Estimated by a model fitted to DFT

| Crystal | Method | Remark | Result |
|---|---|---|---|
| tetragonal MoSi2(101) on orthorhombic BaBr2(101) | ML-r2SCAN+rVV10 | this method failed a lab check: work of separation | work of separation per unit area 0.5 J m⁻² |
| P63/mcm Nb5N6(10-10) on Pm-3n Nb3Pt(100) | ML-r2SCAN+rVV10 | - | work of separation per unit area 4.8 J m⁻² |
| Pm-3m YZn(111) on P42/nmc HfO2(100) | ML-r2SCAN+rVV10 | this method failed a lab check: work of separation | work of separation per unit area 1.6 J m⁻² |
| CsCl-type TiTc(100) on orthorhombic RuSb2(110) | ML-r2SCAN+rVV10 | this method failed a lab check: work of separation | work of separation per unit area 3.35 J m⁻² |
| V(110) on LaGaO3(120) (orthorhombic perovskite structure) | ML-r2SCAN+rVV10 | this method failed a lab check: a work of adhesion's change between two substrates | interface separation energy 2.76 J m⁻² |
| monoclinic TaAs2(20-1) on CaF2-type NiSi2(111) | ML-r2SCAN+rVV10 | - | work of separation per unit area 1.71 J m⁻² |
| fluorite-type PtIn2(111) on orthorhombic RuB2(100) | ML-r2SCAN+rVV10 | - | work of separation per unit area 2.3 J m⁻² |
| hexagonal Ru(0001) on cubic Li2Se(111) | ML-r2SCAN+rVV10 | this method failed a lab check: work of separation | work of separation per unit area 1.05 J m⁻² |
| orthorhombic Pd3S(001) on trigonal Hf2N2S(01-11) | ML-r2SCAN+rVV10 | this method failed a lab check: work of separation | work of separation per unit area 1.6 J m⁻² |
| Cu3Au-type VIr3(110) on tetragonal TaP(001) | ML-r2SCAN+rVV10 | - | work of separation per unit area 5.45 J m⁻² |
| orthorhombic Ta3S2(010) on tetragonal CuMnAs(001) | ML-r2SCAN+rVV10 | - | work of separation per unit area 1.17 J m⁻² |
| I41/amd Zr9S2(001) on P42/ncm AuI(001) | ML-r2SCAN+rVV10 | this method failed a lab check: work of separation | work of separation per unit area 1.76 J m⁻² |